# Approximate values from a learned model for materials that may not exist (not first-principles results)

When Li5V4O12F (P2_1/c) is calculated with ML-r2SCAN+rVV10 shifted to the HSE06 gap, the refractive index n (λ = 589 nm) is 2.08.
When CoPt4O8 (C2/m) is calculated with ML-r2SCAN+U, the logarithmic volume derivative of the magnetic moment is 0.17.
When TaIrAu (Imm2) is calculated with ML-r2SCAN, the Im ε_inter at ħω = 0.5 eV is 12.8.
We ran ML-r2SCAN on CsReO2(SO3)Cl (P-1) and found that its elastic constant C13 is 12 GPa.